Machine-learning estimates, not calculations

Q: What does ML-HSE06 give for a complex of a C interstitial defect and a Mg-site vacancy in cubic MgO (#225)?
A: The pairing energy (Fermi energy at the conduction band edge, energy released on pairing) is -1.16 eV.

Q: What does estimated HSE06 give for a complex of Zr-site Y and Hf-site Be in monoclinic HfZrO₄ (#7) (modeled as an ordered alloy)?
A: The pairing energy (Be_Hf′′ + Y_Zr′ → (Be_Hf-Y_Zr)′′′, energy released on pairing) is -0.02 eV.

Q: What does ML-estimated HSE06 give for diffusion of interstitial Ti in 3C-SiC (neutral)?
A: The migration barrier is 2.32 eV.

Q: What does ML-predicted HSE06 give for a complex of a Mn interstitial defect and a Cr interstitial defect in rutile SnO₂?
A: The pairing energy (Fermi energy at the conduction band edge, energy released on pairing) is 1.04 eV.

Task: estimate the surrogate HSE06 result for diffusion of interstitial vanadium in bixbyite Y₂O₃ (+1 charge state).
Answer: migration barrier 1.92 eV

Q: What does ML-HSE06 give for As on O's site next to In on Ge's site in rutile GeO2 (P42/mnm)?
A: The pairing energy (neutral pair from neutral constituents, energy released on pairing) is 1.79 eV.

Task: estimate the surrogate r2SCAN result for diffusion of interstitial Mg in zinc-blende ZnTe (+2 charge state).
Answer: migration barrier 0.65 eV

Q: What does ML-estimated HSE06 give for a complex of Sc on a lattice site and S on a lattice site in cubic C (#227)?
A: The pairing energy (S_C•• + Sc_C′ → (S_C-Sc_C)•, energy released on pairing) is 3.33 eV.